Output of a DFT surrogate:

Formula & Symmetry & Case & Method & Remark & Result \\
\hline
La₈GaAg₂Te₁₅Pt₁₃ & #12 & - & ML-r2SCAN & - & shear modulus 27.4 GPa \\
NaCl(100) (Fm3̄m) grown on GdGaO₃(001) (Pnma) & - & - & ML-r2SCAN+rVV10 with HSE06 band edges & 4f levels left out & valence offset (film less substrate) -1.01 eV \\
Cs₆Rb₉B₅S₆O₉ & #157 & - & ML-r2SCAN & - & predicted band gap 2.95 eV \\
FeCu & P21/m & (210) surface & ML-r2SCAN & - & work function 4.59 eV \\
single-layer PbI₂/Zr(0001) interface & - & - & ML-r2SCAN+rVV10 with HSE06 band edges & this method failed a lab check & electron barrier 1.22 eV \\
OsO₂(110) (rutile type)/Re(0001) interface & - & - & ML-r2SCAN+rVV10 & this method failed a lab check & work of separation 3.07 J/m² \\
YGeS₃ & #162 & - & ML-evGW0 & - & predicted band gap 3.02 eV \\
61.7HfO₂·14.3Nb₂O₅·24GeO₂ glass & - & - & ML-r2SCAN & a learned potential made the glass & static dielectric constant 16.4 \\
a-Sr₀.₈Hf₀.₂O₁.₂ on 3C-SiC & - & - & ML-r2SCAN with hybrid band edges & a learned potential made the glass; this method failed a lab check & electron barrier 2.30 eV \\
Ga₄GeTe₄ & #82 & - & ML-HSEsol & - & electronic permittivity 10.5 \\
C₈H₄Br₃N & #14 & - & ML-r2SCAN & - & hole mass 5.4 m_e \\
Na₂AmAtO₆ & #148 & - & ML-r2SCAN & - & hole mass 2.18 m_e \\